Machine-learning estimates, not calculations

* 2H-WS<sub>2</sub>, fluorine-tin pair (F<sub>S</sub>–Sn<sub>W</sub>): surrogate hybrid DFT (HSE06) E<sub>bind</sub> (neutral defects, positive means attraction) 1.72 eV
* zinc-blende InP [#216], gallium-potassium pair (Ga<sub>P</sub>–K<sub>In</sub>): estimated hybrid DFT (HSE06) E<sub>bind</sub> ((Ga<sub>P</sub>–K<sub>In</sub>)<sup>-</sup> formed from Ga<sub>P</sub><sup>+</sup> + K<sub>In</sub><sup>2-</sup>, positive means attraction) 1.18 eV
* zinc-blende SiGe [#216], aluminum-sulfur pair (Al<sub>Ge</sub>–S<sub>Ge</sub>), an ordered alloy: estimated hybrid DFT (HSE06) E<sub>bind</sub> (Fermi energy at the conduction band edge, positive means attraction) 0.29 eV
* quartz (SiO<sub>2</sub>) [#154], hafnium-chromium pair (Hf<sub>Si</sub>–Cr<sub>i</sub>): ML-hybrid DFT (HSE06) E<sub>bind</sub> (neutral defects, positive means attraction) 0.61 eV